# Approximate values from a learned model for known or invented materials

- FNbO₃Zn in P1̄, Cl at the O position: ML-r2SCAN with HSE06 band edges (remark: further charges may be stable) transition level above valence band (+1/0) 4.17 eV
- As₂Ba₆P₄Sn in Pmn2₁: ML-r2SCAN+rVV10 mean lattice thermal conductivity with one isotope of each element at 300 K by the Boltzmann equation in r2SCAN 1.37 W/(m K)
- C₁₀H₁₀N₄O₆Zn in P2₁/c, Na at the Zn position: an ML model of the study of a defect (r2SCAN, against HSE06's band edges, with one trapped carrier's self-interaction removed) (remark: further charges may be stable) defect's formation energy in mid-gap, under the growth that favours it 0.81 eV
- monoclinic scandium niobate (110)/hexagonal molybdenum disulfide (0001) interface: ML-r2SCAN+rVV10 with HSE06 band edges valence offset (film less substrate) -2.32 eV